Approximate values: calculated results with some random noise added.

For the 2D heterostructure Ca(OH)2/WS2, we find the approximate r2SCAN+rVV10 with HSE06 band edges electron barrier from the lower sheet into the upper to be about 2.92 eV.
The upper bound on the migration barrier (in all three dimensions) obtained with approximate r²SCAN for Ta(i) migration in orthorhombic yttrium fluoride (+2 charge state, unpaired electrons: 1) is 1.98 eV.
For diamond (001) covered by Nb3Pt (remark: this method failed its lab check), the electron barrier at the approximate r2SCAN with HSE06 band edges level of theory is about 3.69 eV.
For CH on MoSi2N4 (remark: this method failed a lab check: barrier for holes), the approximate r2SCAN+rVV10 with HSE06 band edges hole barrier from the lower sheet into the upper is -0.34 eV.
For PtSSe on MoS2 (remark: this method failed a lab check: barrier for holes), the approximate r2SCAN+rVV10 with HSE06 band edges hole barrier from the lower sheet into the upper is about 0.02 eV.
In the approximate HSE06 description of Sc in place of Al or In at the interface of In0.5Al0.5As on InP(001) (1.43×10¹⁴ per cm²), the segregation energy (from the interior of InP) is -0.10 eV.
Entry for a defect pair of substitutional germanium and substitutional gold in Si (silicon) (remark: at or just beyond a band edge in HSE06): approximate r²SCAN transition level above valence band (+2/+1) = about -0.38 eV.
